- K3TbV2O8 (potassium terbium vanadium oxide) (space group Cm, monoclinic): ML-r2SCAN shifted to the HSE06 gap refractive index n (λ = 589 nm) 1.88
- Ir2NiBa (space group R3m): ML-r2SCAN magnetisation μ_0M 0.063 T